Approximate values: calculated results with some random noise added.

Based on approximate HSE06 + SOC, the valence-band offset (Al$_{0.4375}$Ga$_{0.5625}$Sb minus In$_{0.5625}$Al$_{0.4375}$As) for the Al$_{0.4375}$Ga$_{0.5625}$Sb–In$_{0.5625}$Al$_{0.4375}$As heterointerface, coherently strained to (001)-oriented InAs is estimated at 0.74 eV.
This section concerns Zn(0001)/Ti-terminated CaTiO$_{3}$(010) (orthorhombic perovskite structure) (remark: this method failed a lab check: a work of adhesion's change between two substrates), whose interface separation energy in approximate r2SCAN+rVV10 is 0.32 J m⁻².
If you need the conduction-band offset (Ba$_{0.5}$Pb$_{0.5}$TiO$_{3}$ minus PbSn$_{0.25}$Ti$_{0.75}$O$_{3}$) for the PbSn$_{0.25}$Ti$_{0.75}$O$_{3}$–Ba$_{0.5}$Pb$_{0.5}$TiO$_{3}$ heterointerface, coherently strained to (001)-oriented SrTiO$_{3}$ (remark: this method failed a lab check: barrier for electrons), approximate dielectric-dependent hybrid + SOC gives 0.0 eV.
The interfacial segregation energy (Si bulk reference) for interstitial hydrogen at the interface of Si$_{0.75}$Ge$_{0.25}$ grown on (001)-oriented silicon (at a coverage of 0.84 × 10¹⁴ atoms cm⁻²) (remark: the alloy is an ordered stand-in), according to approximate DFT (r2SCAN), is about 0.01 eV.
Using approximate DFT (r2SCAN), we find that the activation energy of the diffusion coefficient for the Ga–vacancy pair moving on the Ag sublattice in Ag is about 1.34 eV.
Approximate DFT (r2SCAN) | Sn migration by the interstitial mechanism in YOF (R-3m, rhombohedral, charge 0) (remark: The r2SCAN search in the smaller supercell gave a path whose top lies 0.5 eV above this path's highest saddle in that same cell; In r2SCAN another form that isn't compact lies up to 0.6 eV below the one that the barrier counts from; In r2SCAN the search met a form with two or more host atoms on other elements' sites, 2.4 eV under the path's top; The lowest form's or the saddle's largest moves, in the smaller cell and then in HSE06, add up to over 0.8 Å, so HSE06's value is less sure) | energy barrier for migration within the (0 0 1) plane | about 0.8 eV
The approximate DFT (r2SCAN) prediction for the lowest energy found relative to the nearest-neighbour configuration for defects 5.06 Å apart in charge state -1 of a substitutional O impurity at the S site adjacent to a substitutional Ta impurity at the W site in 2H-WS$_{2}$ (#194) is about 0.22 eV.
Entry for a substitutional Ta impurity at the Hf site adjacent to the N interstitial in baddeleyite-type HfO$_{2}$ (remark: Ta_Hf–N_i can rearrange into a lower defect): approximate hybrid DFT (HSE06) metastable donor level (+/0) below E$_{c}$ = 4.0 eV.
Approximate hybrid DFT (HSE06) | a substitutional Na impurity at the Sr site adjacent to a Sr vacancy in tetragonal SrTiO$_{3}$ (remark: sensitive to the host's soft mode; the perfect host can distort, which the reference lacks) | binding energy E$_{b}$ (E$_{F}$ = E$_{v}$ + E$_{g}$/2, positive means attraction) | about -0.19 eV
The approximate DFT (r2SCAN) functional places the Gibbs energy of GB segregation for the Cu(Rh) alloy at 750 K at 0.05 eV.
Here the acceptor level (0/-) above E$_{v}$ for a substitutional Sn impurity at the In site adjacent to an In vacancy in InP (remark: Sn_In–v_In(0) can rearrange into a lower defect; Sn_In–v_In can rearrange into a lower defect) is given by approximate DFT (r2SCAN) as about -0.08 eV.
With the approximate DFT (r2SCAN) functional, the ΔE$_{seg}$ (In$_{0.5}$Ga$_{0.5}$As bulk → interface) for C substituting for As or P at the In$_{0.5}$Ga$_{0.5}$As/InP(001) interface (at a coverage of 0.72 × 10¹⁴ atoms cm⁻²) works out to about 0.14 eV.
